Surrogate-model predictions

crystal & functional & remark & interfacial work of separation [J/m^2] \\
\hline
cubic TiW(100) [bcc (100)]/monoclinic Pt$_3$Si(110) & ML-estimated r²SCAN+rVV10 & - & 4.96 \\
Fm-3m PtSn2(110) on Pnma BaCu2Se2(001) & ML-estimated r²SCAN+rVV10 & this method failed a lab check: work of separation & 1.26 \\
LiCl(001) (rock salt structure)/Al$_3$Sc(111) interface & ML-estimated r²SCAN+rVV10 & this method failed a lab check: a work of adhesion's change between two substrates & 0.33 \\
fcc Ni(100)/cubic Lu$_2$Ti$_2$O$_7$(110) & ML-estimated r²SCAN+rVV10 & this method failed a lab check: work of separation & 1.09 \\
B2 VTc(111)/SiO$_2$(110) [I$\bar{4}$2d] & ML-estimated r²SCAN+rVV10 & this method failed a lab check: work of separation & 2.51 \\
tetragonal PdHg(111)/chalcopyrite CuBS$_2$(101) & ML-estimated r²SCAN+rVV10 & this method failed a lab check: work of separation & 1.61 \\
P42/mnm RuO2(110) on P-62m SrP(10-10) & ML-estimated r²SCAN+rVV10 & this method failed a lab check: work of separation & 2.5 \\
bcc W(100)/cubic RbF(100) & ML-estimated r²SCAN+rVV10 & this method failed a lab check: work of separation & 0.66 \\
hexagonal ScAl$_3$C$_3$(0001)/hexagonal WSe$_2$(0001) & ML-estimated r²SCAN+rVV10 & - & 1.18 \\
hexagonal NiSb(10$\bar{1}$0)/tetragonal Ta$_2$Ni(211) & ML-estimated r²SCAN+rVV10 & - & 3.01 \\
NaTl-type LiGa(111)/orthorhombic YSi(010) & ML-estimated r²SCAN+rVV10 & - & 1.6 \\
Pm-3m FeNi3(111) on P63/mmc Cd(0001) & ML-estimated r²SCAN+rVV10 & - & 2.4 \\